Approximate values from a learned model for real and hypothetical materials (not first-principles results)

ML-HSE06 predicts that glassy tin-silicon-selenium-sulfur (8 at.% Sn, 13 at.% Si, 57 at.% Se and 22 at.% S) (remark: a learned potential made the glass) has a predicted gap without tail states of 2.3 eV.
ML-r²SCAN+rVV10 gives the (01-12) surface plane of yttrium borate (R-3c) an ionization energy of 6.9 eV.